Estimates, from a fitted model

For each compound: ML-estimated band-gap energy [eV]; ML-estimated bulk modulus K [gigapascals]; ML-estimated melting temperature [K]; ML-estimated energy of formation [eV/atom]; ML-estimated atomic volume [Å³]
Zn<sub>0.97</sub>Mn<sub>0.03</sub>S 3.61, 77, 1826, -1.0, 19.86
SrNb<sub>2</sub>H<sub>2</sub>W<sub>2</sub>O<sub>13</sub> 3.30, 75, 1304, -2.4, 12.53
Na<sub>10</sub>N<sub>3</sub>Br (P-6m2, #187) 1.53, 27.5, 919, -0.33, 22.2
Ti<sub>0.3</sub>Hf<sub>0.7</sub>PbO<sub>3</sub> 3.68, 107, 1565, -2.7, 13.75
K<sub>2</sub>SiSe<sub>3</sub> 2.75, 16.9, 897, -1.2, 30.7
Ag<sub>2</sub>BeSiSe<sub>0.08</sub>Te<sub>3.92</sub> (I-4, #82) 1.79, 46.1, 1008, -0.20, 27.1
Sr4WN4Cl1.7Br0.3 (P21/m) 2.89, 51, 1535, -1.5, 21.1
CdSn<sub>0.15</sub>Si<sub>0.85</sub>P<sub>2</sub> (I-42d, #122) 2.12, 83, 1304, -0.27, 21.6